Machine-learning estimates, not calculations

{"compound": "Al(001) bonded to tugarinovite-structured WO2(111)", "method": "ML-estimated r2SCAN+rVV10", "remark": "this method has passed no lab check, and failed one on pairs that react", "interfacial work of separation [J m⁻²]": 1.91}
{"compound": "cubic LuPd(110) on top of TaN(11-20) (P-62m)", "method": "ML-estimated r2SCAN+rVV10", "interfacial work of separation [J m⁻²]": 2.89}